Learned estimates of DFT results for possibly hypothetical materials:

KNaMo3O10 (Pnma) by ML-r2SCAN+U → bulk modulus B 40 GPa
SrFe3(CO3)4 (R3) by ML-r2SCAN+U and HSE06 → electronic contribution to the dielectric constant 3.0
Sc$_2$Nb$_{14}$Fe$_7$As$_{14}$Ru(10$\bar{1}$0) surface (P6$_3$mc, no. 186) by ML-r²SCAN → work function 4.3 eV
K$_2$Mg$_3$O$_4$ (potassium magnesium oxide) (C2/c, no. 15) by ML-r²SCAN → hole mass 4 m₀
ZrB$_{12}$/InAlAs$_2$(001) by ML-r2SCAN with HSE06 band edges (remark: this method failed a lab check) → n-type Schottky barrier 0.4 eV
Bi-II, dilute Ba dopant by ML-r2SCAN+rVV10 → solution energy relative to the elemental solute -1.8 eV
In$_{0.25}$Al$_{0.125}$Ga$_{0.625}$As/InAlAs (In fraction 0.125) heterojunction on GaAs(001) by ML-HSE06 + spin-orbit coupling (remark: this method failed a lab check) → conduction band offset E$_c$(In$_{0.125}$Al$_{0.875}$As) − E$_c$(In$_{0.25}$Al$_{0.125}$Ga$_{0.625}$As) 0.3 eV
C6H8N10O10 (C2/m) by ML-PBE0 → static ε$_r$ 5.0
YIr$_2$/SiGe(001) by ML-r2SCAN with HSE06 band edges (remark: this method failed a lab check) → n-type Schottky barrier 0.6 eV
intermetallic RbPd(100) surface (Pm$\bar{3}$m, no. 221) by ML-r²SCAN → surface energy per unit area 0.3 J m-2
BiO$_2$(11$\bar{1}$) deposited on VIr$_3$(100) by ML-r2SCAN+rVV10 (remark: this method failed a lab check) → ideal work of separation (W$_{sep}$) 4.0 J m-2
a-Ge$_{0.05}$As$_{0.73}$Sb$_{0.05}$Se$_{0.17}$ by an ML model of a learned potential → mass density 4.7 g/cm³
HfB$_2$ (hafnium boride) (I4$_1$/amd, no. 141) by ML-r²SCAN → bulk resistivity at room temperature 6 micro-ohm cm
a-Ga$_{0.39}$Ta$_{0.24}$Al$_{0.2}$In$_{0.17}$O$_{1.74}$ by ML-r2SCAN+rVV10 (remark: a learned potential made the glass) → elastic modulus 109 GPa
Sc$_3$Na$_3$TeS$_8$ (R$\bar{3}$m, no. 166) by ML-G0W0 with spin-orbit coupling → estimated energy band gap 2.5 eV
MgNiMnO4 (Pmn21) by ML-r2SCAN+rVV10, without spin-orbit coupling, averaged at 300 K, over all directions → avg. m$_h$* 4 m₀